Compound	Symmetry	Functional	Remark	Result
amorphous Al0.43Ge0.32Ta0.25O1.91	-	ML-HSE	a learned potential made the glass	predicted electronic gap counting tail states 4.9 eV
Ge2CaCuZn2F14	P-1, no. 2	ML-r2SCAN+U	-	conduction-band effective mass 15 m_0
Ba0.5Sr0.5ZrO3/Sr0.5Pb0.5TiO3 on KNbO3(001)	-	an ML model of a dielectric-dependent hybrid+SOC	this method failed a lab check	CBO (Sr0.5Pb0.5TiO3 − Ba0.5Sr0.5ZrO3) -1.5 eV
Ti7Ir3Ru5Rh21	Cmcm, no. 63	ML-r²SCAN	-	elastic shear modulus 146 GPa